Estimates for ideal, clean interfaces

MoB2(10-14) [R-3m] grown on Os(0001) [P63/mmc] by estimated r2SCAN+rVV10 => interfacial work of separation 4.4 J/m²
Im-3m Ta(111) on I4/mmm Th2N2Te(101) by estimated r2SCAN+rVV10 (remark: this method failed a lab check: work of separation) => interfacial work of separation 2 J/m²
Cu3NbSe4(110) [P-43m] grown on Si(110) [Fd-3m] by estimated r2SCAN+rVV10 => interfacial work of separation 1.2 J/m²
Cmcm DyCl3(010) on P-3m1 BaMg2Sb2(10-11) by estimated r2SCAN+rVV10 => interfacial work of separation 0.4 J/m²
Pm-3m ScRh3(100) on Fm-3m Co2MnGe(100) by estimated r2SCAN+rVV10 => interfacial work of separation 5.6 J/m²
MoB(001) [I41/amd] grown on AuZn(110) [Pm-3m] by estimated r2SCAN+rVV10 => interfacial work of separation 2.5 J/m²
Co2MnGa(111) [Fm-3m] grown on Ru(0001) [P63/mmc] by estimated r2SCAN+rVV10 => interfacial work of separation 4.8 J/m²
TaN(10-11) [P-6m2] grown on Cs2S(100) [Pnma] by estimated r2SCAN+rVV10 (remark: this method failed a lab check: work of separation) => interfacial work of separation 0.5 J/m²
Nb4O5(201) [P42/nmc] grown on BiPO4(0001) [P3121] by estimated r2SCAN+rVV10 (remark: this method failed a lab check: work of separation) => interfacial work of separation 1.7 J/m²
Pd13Te3(100) [Fd-3m] grown on Th(100) [Fm-3m] by estimated r2SCAN+rVV10 => interfacial work of separation 4.1 J/m²
R-3 Mo3Te4(10-11) on Fm-3m Rb2PtCl6(100) by estimated r2SCAN+rVV10 (remark: this method failed a lab check: work of separation) => interfacial work of separation 0.4 J/m²
R-3m AgScO2(01-12) on P-3m1 HfSe2(0001) by estimated r2SCAN+rVV10 => interfacial work of separation 0.5 J/m²
CoGa(111) [Pm-3m] grown on PtF4(010) [Fdd2] by estimated r2SCAN+rVV10 (remark: this method failed a lab check: work of separation) => interfacial work of separation 3.1 J/m²
Fd-3m PrPt2(111) on Fm-3m K2Se(111) by estimated r2SCAN+rVV10 (remark: this method failed a lab check: work of separation) => interfacial work of separation 1.1 J/m²
TiC(100) [Fm-3m] grown on Ag2F(01-11) [P-3m1] by estimated r2SCAN+rVV10 => interfacial work of separation 1.9 J/m²
Hf5Si3(0001) [P63/mcm] grown on Pt3Ge2(101) [Pnma] by estimated r2SCAN+rVV10 => interfacial work of separation 4.2 J/m²